# Predictions of a model fitted to DFT for possibly hypothetical materials (not calculations)

## NaCsB2F8 [P-3]
ML-r²SCAN+rVV10 results
electron band mass: 0.62 m0